README: all listed values are machine-learned estimates of what the stated method would give and should not be cited as calculations or measurements. Some random noise has been added.

Based on ML-HSE06, the total vacancy-dopant binding energy for the dopant-decorated vacancy In2SnV in Ge (remark: all defects neutral) is estimated at 2.7 eV.
The ML-HSE06 pair stabilization energy (energy saved by combining two neutral defects into a neutral complex) for substitutional W on the Si site in the first coordination shell of the Na interstitial in silicon is 1.1 eV.
ML-HSE06 predicts the binding energy of the added interstitial for the complex formed when an interstitial Mn atom joins a single Be3V defect in Si (Fd-3m) (remark: all defects neutral) to be 2.14 eV.
Evaluating the pair binding energy (neutral charge states, negative if unbound) for interstitial N as a nearest neighbour of the Co-on-Ge substitution in SiGe (F-43m) with ML-HSE06 gives 1.17 eV.
The ML-HSE06 value of the cluster binding energy (isolated neutral vacancy and dopants minus the neutral cluster) for a vacant site bordered by three Te and one Sb in substitutional positions in silicon is about 10.1 eV.
The predicted interstitial-to-cluster binding energy for the dopant-decorated vacancy S4V in Si with a single Ni interstitial attached (remark: all defects neutral), using ML-HSE06, is 0.56 eV.
If you need the pairwise binding energy for Hf substituting for Si in the first coordination shell of a single B atom replacing Ge in SiGe (F-43m) (remark: all defects neutral), ML-HSE06 gives 0.5 eV.
